Machine-learning estimates, not calculations

formula	functional	remark	work of separation W_sep [J m⁻²]
P6/mmm YSi2(10-11) on I4/mcm Ir3Si(110)	surrogate r²SCAN+rVV10	-	4.97
Fm-3m Cu(100) on Pnma Ba3GeO(010)	surrogate r²SCAN+rVV10	this method failed a lab check: work of separation	1
tetragonal CoPt(100) on rhombohedral BaGeF6(01-12)	surrogate r²SCAN+rVV10	this method failed a lab check: work of separation	0.58
P63/mmc Re(10-11) on C2/m Ni3Sn4(001)	surrogate r²SCAN+rVV10	-	3.46
trigonal PdTe2(0001) on cubic LaSn3(111)	surrogate r²SCAN+rVV10	-	1.09
cubic LaPt2(110) on cubic Nb3Al2C(110)	surrogate r²SCAN+rVV10	-	3.59
trigonal Sb2Te(0001) on cubic AcH2(111)	surrogate r²SCAN+rVV10	-	1.32
cubic SiC2N4(110) on cubic BAs(110)	surrogate r²SCAN+rVV10	-	0.73
cubic Th(100) on hexagonal Zr(0001)	surrogate r²SCAN+rVV10	-	2.65
Fm-3m Ag(100) on Fm-3m ErSb(100)	surrogate r²SCAN+rVV10	-	1.41
Fm-3m Cu(110) on R-3m CuRhO2(10-14)	surrogate r²SCAN+rVV10	this method failed a lab check: work of separation	2.4
cubic Ir(111) on cubic HoS(100)	surrogate r²SCAN+rVV10	-	2.71
hexagonal Be(0001) on cubic KBr(100)	surrogate r²SCAN+rVV10	this method failed a lab check: work of separation	0.32
R32 Ni3S2(01-12) on Pm-3m CsPbBr3(100)	surrogate r²SCAN+rVV10	this method failed a lab check: work of separation	0.79
orthorhombic Sr3P4(110) on cubic VFeSb(100)	surrogate r²SCAN+rVV10	-	1.81
I4/mcm CuAl2(101) on I-42m Cu2CdGeTe4(103)	surrogate r²SCAN+rVV10	this method failed a lab check: work of separation	1.4
Ni(001) on TiSi(210) (FeB structure)	surrogate r²SCAN+rVV10	this method has passed no lab check, and failed one on pairs that react	4.59
hexagonal Os(10-11) on rhombohedral AlF3(0001)	surrogate r²SCAN+rVV10	this method failed a lab check: work of separation	0.54
hexagonal Sc5Si3(0001) on tetragonal TaAs(103)	surrogate r²SCAN+rVV10	-	2.28
cubic ZrRu(100) on rhombohedral CuAlO2(01-12)	surrogate r²SCAN+rVV10	this method failed a lab check: work of separation	2.18
hexagonal ZrTe(11-20) on cubic TiIr3(100)	surrogate r²SCAN+rVV10	-	3.43
P63/mmc Co(10-11) on Fm-3m Cu(100)	surrogate r²SCAN+rVV10	-	3.63
cubic ScNiSb(110) on monoclinic Cu2SiSe3(010)	surrogate r²SCAN+rVV10	-	1.52
hexagonal Ti2GaC(0001) on trigonal Hf2N2S(0001)	surrogate r²SCAN+rVV10	this method failed a lab check: work of separation	3.51